Machine-learning estimates, not calculations

Q: What does ML-estimated HSE06 give for the iron–tantalum complex (Fe<sub>i</sub>–Ta<sub>Hf</sub>) in zircon-type HfSiO<sub>4</sub> (remark: shallow levels aren't counted)?
A: The (+2/+1) CTL above the VBM is 3.45 eV.

Task: estimate the surrogate HSE06 result for the oxygen–barium complex (O<sub>N</sub>–Ba<sub>Al</sub>) in AlN (remark: shallow levels aren't counted).
Answer: (+1/0) CTL above the VBM 1 eV

Task: estimate the ML-predicted HSE06 result for the vacancy–vacancy complex (v<sub>O</sub>–v<sub>O</sub>) in baddeleyite (ZrO<sub>2</sub>) (remark: shallow levels aren't counted).
Answer: (+3/+2) CTL above the VBM 3.49 eV

Q: What does ML-predicted HSE06 give for the nickel–cadmium complex (Ni<sub>i</sub>–Cd<sub>Ge</sub>) in Ge?
A: The binding energy E<sub>b</sub> (positive = bound) for (Cd<sub>Ge</sub>–Ni<sub>i</sub>)<sup>0</sup> from Cd<sub>Ge</sub><sup>-2</sup> + Ni<sub>i</sub><sup>0</sup> + 2 h⁺ is 0.71 eV.

Task: estimate the surrogate HSE06 result for Se on O's site next to Sn on Al's site in alpha-Al2O3 (R-3c).
Answer: binding energy E<sub>b</sub> (positive = bound) for neutral defects 0.45 eV

Task: estimate the estimated HSE06 result for the carbon–aluminum complex (C<sub>La</sub>–Al<sub>La</sub>) in hexagonal La<sub>2</sub>O<sub>3</sub> (remark: shallow levels aren't counted).
Answer: (+5/+4) CTL above the VBM 0.13 eV

Task: estimate the ML-estimated HSE06 result for interstitial Be next to interstitial Cu in 4H-SiC (P63mc).
Answer: binding energy E<sub>b</sub> (positive = bound) for neutral defects 0.89 eV

Task: estimate the ML-estimated HSE06 result for the iron–beryllium complex (Fe<sub>i</sub>–Be<sub>Ga</sub>) in beta-Ga<sub>2</sub>O<sub>3</sub> (C2/m) (remark: shallow levels aren't counted).
Answer: (+2/+1) CTL above the VBM 0.44 eV

Task: estimate the ML-HSE06 result for the chromium–aluminum complex (Cr<sub>i</sub>–Al<sub>Hf</sub>) in monoclinic HfO<sub>2</sub> (P2<sub>1</sub>/c).
Answer: binding energy E<sub>b</sub> (positive = bound) for Fermi level at the host's own trapped hole's level 1.25 eV

Task: estimate the ML-predicted HSE06 result for the tellurium–sulfur complex (Te<sub>Sb</sub>–S<sub>Sb</sub>) in GaSb (remark: shallow levels aren't counted).
Answer: (+2/0) CTL above the VBM 0.49 eV

Q: What does estimated HSE06 give for the cobalt–aluminum complex (Co<sub>Si</sub>–Al<sub>Ge</sub>) in zinc-blende SiGe (chemically ordered alloy)?
A: The binding energy E<sub>b</sub> (positive = bound) for E<sub>F</sub> at the CBM is -0.33 eV.

Task: estimate the estimated HSE06 result for the lithium–lanthanum complex (Li<sub>Ga</sub>–La<sub>Ga</sub>) in GaN.
Answer: binding energy E<sub>b</sub> (positive = bound) for (La<sub>Ga</sub>–Li<sub>Ga</sub>)<sup>-1</sup> from La<sub>Ga</sub><sup>0</sup> + Li<sub>Ga</sub><sup>-1</sup> 0.63 eV

Q: What does ML-HSE06 give for the sulfur–phosphorus complex (S<sub>O</sub>–P<sub>Si</sub>) in α-quartz SiO<sub>2</sub>?
A: The binding energy E<sub>b</sub> (positive = bound) for (P<sub>Si</sub>–S<sub>O</sub>)<sup>+2</sup> from P<sub>Si</sub><sup>+1</sup> + S<sub>O</sub><sup>+1</sup> is -1.28 eV.

Task: estimate the ML-estimated HSE06 result for the niobium–aluminum complex (Nb<sub>W</sub>–Al<sub>W</sub>) in 2H-WSe<sub>2</sub>.
Answer: binding energy E<sub>b</sub> (positive = bound) for (Al<sub>W</sub>–Nb<sub>W</sub>)<sup>-1</sup> from Al<sub>W</sub><sup>0</sup> + Nb<sub>W</sub><sup>-1</sup> 0.07 eV

Task: estimate the estimated HSE06 result for the yttrium–sulfur complex (Y<sub>Zr</sub>–S<sub>O</sub>) in HfZrO<sub>4</sub> (Pc) (chemically ordered alloy) (remark: shallow levels aren't counted).
Answer: (+3/+1) CTL above the VBM 1.7 eV

Q: What does surrogate HSE06 give for the silicon–lanthanum complex (Si<sub>In</sub>–La<sub>Zn</sub>) in InGaZnO<sub>4</sub> (P2/m) (chemically ordered alloy)?
A: The binding energy E<sub>b</sub> (positive = bound) for neutral defects is 0.04 eV.